compound & symmetry & method & effective mass of electrons [m_0] \\
\hline
GaGeO₅Sc & No. 2 & ML-r²SCAN+U & 0.41 \\
F₇Li₃Zr & No. 8 & ML-r²SCAN & 13.9 \\
Al₂Br₈RbTl & No. 29 & ML-r²SCAN+rVV10 & 1.63 \\
Li2PaSbO6 & R-3 & ML-r²SCAN & 15.4 \\